Surrogate-model predictions

[ML-predicted HSE06] bulk hexagonal BN, complex of Ga occupying one B site and one La atom in place of a host B atom at nearest-neighbour separation: neutral binding energy = 0.27 eV
[ML-HSE06] bulk 2H-MoS2, Y at a site normally held by Mo directly beside the F interstitial: binding energy (positive if they attract) (Y_Mo(-1) + F_i(-1) → Y_Mo–F_i(-2)) = 0.21 eV
[ML-estimated HSE06] ferroelectric orthorhombic HfO2, Sr_Hf-Li_i pair: binding energy of the neutral pair = 4.72 eV
[ML-HSE06] bulk 2H-WSe2, N_Se-Si_W complex: neutral complex dissociation energy = 0.02 eV
[surrogate r2SCAN] ZnO, mobile interstitial Fe [+3], wurtzite: kinetic barrier to long-range diffusion = 0.97 eV
[surrogate HSE06] zinc-blende ZnTe, Al at a Zn site next to Zr on the Zn site (remark: shallow levels aren't counted): energy of the +3/+1 transition above the valence band top = 0.96 eV
[estimated HSE06] zinc-blende InP, one Ga atom in place of a host P atom as a nearest neighbour of I occupying one P site: binding energy of the complex formed via Ga_P(-2) + I_P(+2) → Ga_P–I_P(0) = 1.05 eV
[ML-HSE06] fluorite CeO2, single As atom replacing O with one Mn atom in an interstitial position as its nearest neighbour: energy gain upon As_O(+1) + Mn_i(+3) → As_O–Mn_i(+4) = 0.61 eV
[ML-estimated r2SCAN] fluorite CaF2, mobile interstitial N [-3]: migration enthalpy = 1.33 eV
[estimated HSE06] rock-salt MgO, substitutional scandium on the magnesium sublattice next to a chromium atom at an interstitial site (remark: shallow levels aren't counted): transition level above valence band (0/-1) = 6.38 eV
[estimated HSE06] diamond-cubic Ge (Fd-3m), oxygen substituting for germanium paired with phosphorus at a germanium site: binding energy at E_F = the valence band's top = 0.5 eV
[ML-HSE06] InGaZnO4 (P2/m), extra N atom between lattice sites with a single La atom replacing Zn as its nearest neighbour, an ordered alloy (remark: shallow levels aren't counted): position of the +1/0 level above the VBM = 1.58 eV
[estimated HSE06] hexagonal La2O3, one I atom in place of a host O atom paired with a single O vacancy at nearest-neighbour distance: binding energy of the pair in charge state -3 = 0.92 eV
[estimated HSE06] diamond cubic Si, substitutional Se on the Si site directly beside one Ru atom in place of a host Si atom (remark: shallow levels aren't counted): ε(+1/0) referenced to the valence band edge = 0.81 eV
[estimated HSE06] HfZrO4 (Pc), one N atom in place of a host O atom paired with the K_i defect at nearest-neighbour distance, an ordered alloy (remark: shallow levels aren't counted): ε(+6/+4) above the valence band maximum = 1.06 eV
[ML-predicted HSE06] wurtzite BeO, Hf in place of one Be atom paired with a Na atom at an interstitial site: pair binding energy (Hf_Be(0) + Na_i(-1) → Hf_Be–Na_i(-1)) = 2.63 eV
[ML-predicted HSE06] HfSiO4 (I41/amd), K on Hf's site next to a vacancy of Hf (remark: shallow levels aren't counted): E(-3/-5) − E_VBM = 2.75 eV
[surrogate HSE06] 4H-SiC, fluorine substituting for carbon beside bromine on the silicon site: binding energy with the Fermi level at the valence band's top = -1.56 eV
[ML-r2SCAN] diamond, Hf_C–V_C complex with charge -2: hopping barrier for long-range diffusion = 8.54 eV
[ML-estimated HSE06] α-Al2O3, Ge_Al-P_Al pair (remark: shallow levels aren't counted): transition level above valence band (-1/-3) = 6.32 eV
[surrogate HSE06] zinc-blende SiGe, Au_Si-H_i complex, an ordered alloy (remark: shallow levels aren't counted): -1/-2 ionization level above the VBM = 0.82 eV
[ML-estimated HSE06] zinc-blende AlAs (F-43m), Cu interstitial beside a Be atom occupying an Al site: binding energy of the complex formed via Be_Al(-1) + Cu_i(+1) → Be_Al–Cu_i(0) = 0.67 eV
[ML-estimated HSE06] wurtzite AlN (P63mc), Ti_Al substitution beside Fe substituting for Al (remark: shallow levels aren't counted): position of the 0/-1 level above the VBM = 4.06 eV
[estimated HSE06] wurtzite GaN (P63mc), complex of the Mg_Ga substitutional defect and one Cl atom in place of a host N atom at nearest-neighbour separation: equilibrium binding energy at the valence band's top = 1.24 eV
[ML-predicted r2SCAN] NiSi2 (Fm-3m), Ag_Si with a neighbouring V_Si, fluorite-type: migration enthalpy = 1.75 eV
[ML-estimated HSE06] monoclinic ZrO2, extra N atom between lattice sites with the W-on-Zr substitution as its nearest neighbour: fixed-charge binding energy for W_Zr(-1) + N_i(-2) → W_Zr–N_i(-3) = 0.17 eV
[surrogate HSE06] zinc-blende GaAs (F-43m), first-neighbour pair formed by the Zr-on-Ga substitution and the O_As substitutional defect: binding energy (positive if they attract) (O_As(-1) + Zr_Ga(+1) → O_As–Zr_Ga(0)) = 1.18 eV
[ML-estimated HSE06] zinc-blende ZnSe (F-43m), Li substituting for Zn next to W in place of one Zn atom (remark: shallow levels aren't counted): energy of the +1/0 transition below the conduction band bottom = 0.94 eV
[ML-estimated HSE06] rutile tin dioxide, complex of an interstitial vanadium atom and N substituting for O (remark: shallow levels aren't counted): transition level above valence band (+3/+2) = 0.62 eV
[ML-HSE06] zircon-type ZrSiO4, Hf on Si's site next to interstitial Li: binding energy (positive if they attract) (Hf_Si(0) + Li_i(-1) → Hf_Si–Li_i(-1)) = 0.52 eV
[ML-predicted r2SCAN] ZnS (F-43m), Si migration by the vacancy mechanism, zinc-blende, on Zn's site, paired with a vacancy of Zn, charge -2: activation energy for migration = 1.79 eV
[estimated r2SCAN] anatase TiO2, vacancy-assisted F on O sites (with V_O) carrying total charge +1: migration barrier = 2.29 eV